* L12 NbRh3 (110) contact on rhombohedral MgPdF6 (0001): ML-r²SCAN+rVV10 with HSE06 band edges (remark: this method failed a lab check) barrier height Φ_Bn 0.67 eV
* NaMg2TcN4 [Pmn2_1]: ML-r2SCAN estimated VBM–CBM gap 2.48 eV
* DyAuS2 [R-3m]: ML-DD-r²SCANH (remark: 4f levels left out) estimated VBM–CBM gap 3.36 eV
* glassy Ge22As11Te67: ML-r²SCAN+rVV10 (remark: a learned potential made the glass) density (d) 5.37 g/cm^3
* LaNbO4 [C2/c]: ML-r2SCAN isotopically pure average lattice thermal conductivity at room temperature (r2SCAN, BTE) 2.77 W/mK
* tetragonal TiAl (101) contact on triclinic In4Sn3O12 (001): ML-r²SCAN+rVV10 with HSE06 band edges (remark: this method failed a lab check) barrier height Φ_Bn -0.67 eV
* Hf3Si2 contact to Ge (110): ML-r²SCAN with HSE06 band edges (remark: this method failed a lab check) barrier height Φ_Bn 0.50 eV
* Al4Rh2Se9 [C2/m]: ML-r2SCAN isotopically pure average lattice thermal conductivity at room temperature (r2SCAN, BTE) 7.3 W/mK
* Sr3Ca3ScRh3 [C2]: ML-r²SCAN, quasi-harmonic to first order r2SCAN-calculated average linear thermal expansivity at room temperature 14.1 10⁻⁶/K
* Be3MoN4 [P-43m]: ML-r2SCAN optical dielectric constant 5.97
* MgZnSe2 [I-42d], Ru dopant on a Mg site, optimal growth conditions for forming the defect: ML-r²SCAN+rVV10 with HSE06 band edges (remark: further charges may be stable) E_form (E_F at midgap) 2.05 eV
* PtIr3 [Pm-3m]: ML-r2SCAN direction-averaged coefficient of linear thermal expansion (CLTE) at room temperature 7.4 10⁻⁶/K
* monoclinic In2Ge2O7 (110)/tetragonal SnO2 (101) heterojunction: ML-r²SCAN+rVV10 with HSE06 band edges valence-band edge of the film above that of the substrate -0.37 eV
* Ra4Si3GeO12 [P-1]: ML-r2SCAN high-frequency dielectric constant ε_∞ (r2SCAN) 2.95
* Cs3Na2Te2N4O18(001) [P-1], from the bulk band edges: ML-HSE06 ionization energy 6.75 eV
* Si0.4375Ge0.4375Sn0.125/Si0.5Ge0.5 on Ge(001): ML-HSE06 + spin-orbit coupling (remark: this method failed a lab check) valence-band edge of the first layer above that of the second layer 0.12 eV